Estimates for ideal, clean interfaces

Task: estimate the estimated r²SCAN+rVV10 result for Fd-3m LaNi2(111)/P-6m2 TaN(11-20).
Answer: work of separation 3.47 J m-2

Q: What does estimated r²SCAN+rVV10 give for P3_121 B2O3(01-11)/P6_3/mmc SrAgP(10-14)?
A: The work of separation is 0.66 J m-2.

Task: estimate the estimated r²SCAN+rVV10 result for F-43m GaSb(100)/P2_1/c NdSe2(100).
Answer: work of separation 0.78 J m-2

Task: estimate the estimated r²SCAN+rVV10 result for Cmcm Sr3Sn2O7(100)/P4/nmm BiOI(001).
Answer: work of separation 0.36 J m-2

Task: estimate the estimated r²SCAN+rVV10 result for Cmcm ZrSi2(021)/Cmcm Hf3AlN(001).
Answer: work of separation 2.98 J m-2

Task: estimate the estimated r²SCAN+rVV10 result for P63/mmc Sc2O2S(0001) on R-3m CdCN2(01-12).
Answer: work of separation 0.62 J m-2

Task: estimate the estimated r²SCAN+rVV10 result for Fm-3m ZrB12(100)/Fm-3m ZrO2(110) (remark: this method failed a lab check: work of separation).
Answer: work of separation 2.07 J m-2

Q: What does estimated r²SCAN+rVV10 give for Fm-3m Rh(110)/F-43m InAs(110) (remark: this method failed a lab check: work of separation)?
A: The work of separation is 2.77 J m-2.

Q: What does estimated r²SCAN+rVV10 give for Cmcm Hf3AlN(021) on Pm-3m LiTl(100)?
A: The work of separation is 2.18 J m-2.

Task: estimate the estimated r²SCAN+rVV10 result for P2_1/m HfTe3(001)/Im-3m V(100).
Answer: work of separation 2.06 J m-2

Q: What does estimated r²SCAN+rVV10 give for Pm-3m PaIr3(111)/P4/mmm TiAlN2(110) [rock salt (100)]?
A: The work of separation is 2.64 J m-2.

Task: estimate the estimated r²SCAN+rVV10 result for Fdd2 Ag2O3(010)/P-6m2 GaSe(0001).
Answer: work of separation 0.67 J m-2

Task: estimate the estimated r²SCAN+rVV10 result for Fm-3m Co2FeAl(110)/Pnma Sb2Se3(100) (remark: this method failed a lab check: work of separation).
Answer: work of separation 2.03 J m-2

Task: estimate the estimated r²SCAN+rVV10 result for Pnma HfSi(110)/P6_3/mmc NbSe2(0001).
Answer: work of separation 1.27 J m-2

Task: estimate the estimated r²SCAN+rVV10 result for I4/mcm Ta5Si3(110) on Im-3m Fe(110).
Answer: work of separation 4.42 J m-2

Task: estimate the estimated r²SCAN+rVV10 result for Fm-3m Ca(111) on Fm-3m DyH2(110).
Answer: work of separation 1.02 J m-2

Q: What does estimated r²SCAN+rVV10 give for Pm-3n Nb3Ge(110)/Cmcm CaTi2O4(001)?
A: The work of separation is 2.33 J m-2.

Q: What does estimated r²SCAN+rVV10 give for Pbcn V2C(110)/P2/c InNbO4(110) (remark: this method failed a lab check: work of separation)?
A: The work of separation is 3.65 J m-2.

Q: What does estimated r²SCAN+rVV10 give for Pm-3m BaMoO3(100) on P4/mmm NbRu(101)?
A: The work of separation is 3.2 J m-2.

Task: estimate the estimated r²SCAN+rVV10 result for Cmcm Pd3S(111)/Fm-3m Pt(100).
Answer: work of separation 3.53 J m-2

Q: What does estimated r²SCAN+rVV10 give for P-31c Ti3O(10-10)/Fm-3m Yb(110)?
A: The work of separation is 1.92 J m-2.

Q: What does estimated r²SCAN+rVV10 give for Pm-3m YPt3(100) on Pm-3m ScAl3(111)?
A: The work of separation is 4.47 J m-2.

Q: What does estimated r²SCAN+rVV10 give for Cmcm TiSi2(010)/Pnnm FeAs2(010) (remark: this method failed a lab check: work of separation)?
A: The work of separation is 2.4 J m-2.

Task: estimate the estimated r²SCAN+rVV10 result for I4_1/a HfGeO4(001)/P2_12_12_1 ZnO2H2(101).
Answer: work of separation 1.08 J m-2